Surrogate-model predictions for known or invented materials (not first-principles results).

At the ML-r²SCAN+U level, monoclinic MnBPO4(OH)2 [P21] shows a vibrational Helmholtz free energy at 600 K of 63 meV per atom. According to ML-DFT-r2SCAN, orthorhombic strontium zinc oxysulfide [Cmc21] has a vibrational Helmholtz free energy at 600 K of -119 meV per atom. According to ML-DFT-r2SCAN, monoclinic Th2C2Se [C2/c] has a vibrational Helmholtz free energy at 600 K of -112 meV per atom. At the ML-DFT-r2SCAN level, CuMg(WO4)2 [P21/c] shows a vibrational Helmholtz free energy at 600 K of -33 meV per atom. According to ML-r²SCAN+rVV10, orthorhombic MoH7N9 [Fmm2] has a vibrational Helmholtz free energy at 600 K of 119 meV per atom. At the ML-r²SCAN+U level, tetragonal Mn3FeW4Se4O24 [P42nm] shows a vibrational Helmholtz free energy at 600 K of -52 meV per atom. At the ML-DFT-r2SCAN level, tetragonal GdCuOSe [P4/nmm] shows a vibrational Helmholtz free energy at 600 K of -157 meV per atom. According to ML-DFT-r2SCAN, tetragonal Sr2MnTiO6 [P4/mmm] has a vibrational Helmholtz free energy at 600 K of -57 meV per atom. According to ML-DFT-r2SCAN, orthorhombic Cs2RbK6P3 [Pmmn] has a vibrational Helmholtz free energy at 600 K of -243 meV per atom. According to ML-r²SCAN+rVV10, orthorhombic iodine trioxide [Cmc21] has a vibrational Helmholtz free energy at 600 K of -56 meV per atom. According to ML-DFT-r2SCAN, rhombohedral RbTlS2 [R-3m] has a vibrational Helmholtz free energy at 600 K of -207 meV per atom. At the ML-r²SCAN+U level, monoclinic BaV4O8 [C2/m] shows a vibrational Helmholtz free energy at 600 K of -42 meV per atom.